Values estimated by a neural network.

At the ML-GGA-PBEsol level, La9ReAl2O5 [P4/mmm] shows a shear modulus μ of 41 GPa.